| compound | symmetry | theory | maximum clamped-film piezoelectric constant e$_{31}$,f [C/m²] |
|---|---|---|---|
| FeV(As$_2$O$_7$)$_2$ | P1 | ML-r2SCAN+U and HSE06 | 0.38 |
| Al$_3$Bi$_6$PO$_{16}$ | Cc | ML-r²SCAN | 1.16 |